Surrogate-model predictions

With estimated r²SCAN+rVV10, we obtain for the Na(110)/TiO2-terminated BaTiO$_3$(001) interface (remark: this method failed a lab check: a work of adhesion's change between two substrates) an ideal work of separation (W$_{sep}$) of 1.54 J/m².

With estimated r²SCAN+rVV10, we obtain for a cubic Cu$_3$Au(110)/hexagonal TaB$_2$(10$\bar{1}$2) junction a separation work of 3.67 J/m².

Calculations on the Fe(110)/N-terminated Ta$_2$N(11$\bar{2}$1) interface with estimated r²SCAN+rVV10 (remark: this method has passed no lab check, and failed one on pairs that react) yield an ideal work of separation (W$_{sep}$) of 3.25 J/m².

With estimated r²SCAN+rVV10, we obtain for a fcc Pd(111)/cubic Rb$_2$TeCl$_6$(111) junction (remark: this method failed a lab check: work of separation) a separation work of 0.55 J/m².

Calculations on an α-Ti$_3$AlC$_2$(0001)/cubic BaTe(100) junction with estimated r²SCAN+rVV10 (remark: this method failed a lab check: work of separation) yield a separation work of 1.31 J/m².

Calculations on a tetragonal TiAl(110)/orthorhombic Pd$_3$Te$_2$(021) junction with estimated r²SCAN+rVV10 yield a separation work of 3.08 J/m².

With estimated r²SCAN+rVV10, we obtain for a tetragonal BaNb$_7$O$_9$(001)/tetragonal Ca$_2$ZnN$_2$(001) junction (remark: this method failed a lab check: work of separation) a separation work of 1.27 J/m².

Calculations on a tetragonal ThOSe(001)/orthorhombic PdF$_4$(100) junction with estimated r²SCAN+rVV10 yield a separation work of 1.52 J/m².

Calculations on a hexagonal WC(10$\bar{1}$1)/monoclinic NdCuS$_2$(001) junction with estimated r²SCAN+rVV10 (remark: this method failed a lab check: work of separation) yield a separation work of 2.01 J/m².

Calculations on a cubic PbTe(111)/cubic ZnSe(111)A junction with estimated r²SCAN+rVV10 yield a separation work of 0.44 J/m².

Calculations on the Zr(0001)/NiGe(011) interface with estimated r²SCAN+rVV10 (remark: this method has passed no lab check, and failed one on pairs that react) yield an ideal work of separation (W$_{sep}$) of 3.75 J/m².

Calculations on Fm-3m ThO2(110) on P63mc ZnO(11-20) with estimated r²SCAN+rVV10 yield a separation work of 1.23 J/m².

Calculations on P63/mmc Zr(0001) on Pm-3m VRh3(100) with estimated r²SCAN+rVV10 yield a separation work of 5.34 J/m².

With estimated r²SCAN+rVV10, we obtain for a monoclinic MgV$_2$O$_6$(001)/orthorhombic PbBr$_2$(101) junction a separation work of 0.25 J/m².

With estimated r²SCAN+rVV10, we obtain for a hexagonal Hf(10$\bar{1}$0)/rhombohedral CuInO$_2$(11$\bar{2}$0) junction (remark: this method failed a lab check: work of separation) a separation work of 4.25 J/m².

With estimated r²SCAN+rVV10, we obtain for a cubic LaRh$_2$(100)/cubic LiBr(110) junction (remark: this method failed a lab check: work of separation) a separation work of 0.74 J/m².

Calculations on a hexagonal La(0001)/cubic K$_2$Se(111) junction with estimated r²SCAN+rVV10 (remark: this method failed a lab check: work of separation) yield a separation work of 0.45 J/m².

With estimated r²SCAN+rVV10, we obtain for an orthorhombic CoGe$_2$(110)/tetragonal Sm$_2$O$_2$Te(101) junction (remark: this method failed a lab check: work of separation) a separation work of 1.24 J/m².

Calculations on an orthorhombic SrHfO$_3$(101)/orthorhombic KNbO$_3$(100) junction with estimated r²SCAN+rVV10 yield a separation work of 1.11 J/m².

Calculations on a fcc Ni(100)/orthorhombic GeS(100) junction with estimated r²SCAN+rVV10 (remark: this method failed a lab check: work of separation) yield a separation work of 1.94 J/m².

Calculations on rhombohedral zinc metagermanate (0001) on rhombohedral RbLaS2 (0001) with estimated r²SCAN+rVV10 yield a separation work of 0.37 J/m².

Calculations on R-3m NaHoS2(10-14) on Fm-3m TbN(100) with estimated r²SCAN+rVV10 yield a separation work of 0.96 J/m².

With estimated r²SCAN+rVV10, we obtain for a cubic PbTe(110)/tetragonal InGaP$_2$(112) [zincblende (110)] junction a separation work of 0.46 J/m².

Calculations on I4/mmm MoSi2(001) on I41md TaAs(001) with estimated r²SCAN+rVV10 yield a separation work of 4.41 J/m².